Estimates, from a fitted model

For each compound: ML-estimated forbidden gap [eV]; ML-estimated Young modulus [GPa]; ML-estimated incompressibility [GPa]
KLiHg0.75Zn0.25S2 = 2.51 41.9 33
TeCl₂ = 2.32 21.1 15
Sn₀.₁Hf₀.₉TiO₄ = 3.55 224 180
K2Ca2(WO4)3 = 4.38 55 39
LiAgIn₂SnS₆ = 2.03 46.9 43
CsBSe2.7S0.3 = 2.22 18.0 14
La₃NdSe₆ = 1.53 77 67
Ge₀.₄₈Sn₁.₅₂Sb₂Te₅ = 0.44 46.1 35